# ML estimates for known or invented materials (not simulated directly)

Er3Si5 on a zinc oxide (10-10) substrate by ML-r²SCAN => interface energy -3.59 J/m²
NiAs2 on AlGaN2(0001) by ML-r²SCAN => interface energy 1.69 J/m²
YCu5 on an aluminum nitride (000-1) substrate by ML-r²SCAN => interface energy 1.50 J/m²
dinickel germanide on a boron phosphide (001) substrate by ML-r²SCAN => interface energy 1.12 J/m²
tantalum ditelluride on a gallium nitride (000-1) substrate by ML-r²SCAN => interface energy 1.24 J/m²
tantalum hemicarbide on a silicon(100) substrate, with Li segregation by ML-r²SCAN => interface energy 1.12 J/m²
titanium diantimonide on a germanium(100) substrate by ML-r²SCAN => interface energy 0.93 J/m²
ScIr on a zinc selenide (110) substrate by ML-r²SCAN => interface energy 0.22 J/m²